# ML estimates for known or invented materials

AuMnMgTe6 in Pca2_1, (120) face | ML-DFT-r2SCAN | surface energy: 0.26 J/m2
amorphous P55Hf45 oxide | ML-r²SCAN+rVV10 (remark: a learned potential made the glass) | formation energy: -2.99 eV/atom